ML-DFT-r2SCAN gives La1 P2 Rh3 (C2/m) a bulk elastic modulus of 175 GPa.